Approximate values from a learned model for known or invented materials (not calculations)

| Compound | Symmetry | System | Theory | Remark | Result |
|---|---|---|---|---|---|
| Ca3Ni2Pt7 | #166 | - | ML-DFT-r2SCAN | - | DOS at E_F with SOC 0.53 per eV per atom |
| CsPu7Cl10F21 | #60 | - | ML-r²SCAN+rVV10 | - | splitting between the top valence band and the next same-spin band 0.01 eV |
| Cs2NaCe2AgBr12 | #163 | - | ML-r²SCAN+rVV10 | - | effective mass of holes in the a–b plane 18 mₑ |
| Zn(0001) on MoN(10−10) (δ-MoN structure) | - | - | ML-r²SCAN+rVV10 | - | equilibrium interfacial distance d_0 2.0 Å |
| V3Ge(111)/barium selenide (100) junction, fit 2 | - | - | ML-r²SCAN+rVV10 | - | interface dipole (ID) 1.5 eV |
| Ag8TiGe3Te4S8 | #8 | - | ML-r²SCANh | - | estimated band gap with SOC 1.4 eV |
| BaCo2Sb2 | P1 | - | ML-r²SCAN+rVV10 | - | F_vib(1000 K) -459 meV/atom |
| Sc3Pt2 | #62 | - | ML-DFT-r2SCAN | - | lowest plasmon energy 12 eV |
| Pb6CaSeO10 | #20 | - | ML-r²SCAN shifted to the HSE06 gap | - | absorption coefficient at 589 nm from direct transitions 0 per μm |
| K2Hf2Ge2O7 | #164 | - | ML-r²SCAN shifted to the HSE06 gap | - | birefringence value (Δn) at λ = 589 nm 0.11 |
| VNi9Ag2 | #123 | - | ML-DFT-r2SCAN | - | elastic tensor component C11 257 GPa |
| Sr7Hf(BO3)6 | #148 | substitutional yttrium impurity at the hafnium site (Y_Hf), in the growth regime where the defect forms most readily | ML-r²SCAN with HSE06 band edges | further charges may be stable | charge-state -1 formation energy (E_F at the VB maximum) 2.6 eV |